| compound | symmetry | functional | mean linear thermal expansion at 300 K [ppm/K] |
|---|---|---|---|
| Mg3P2 | Ia-3 | ML-r2SCAN meta-GGA | 9 |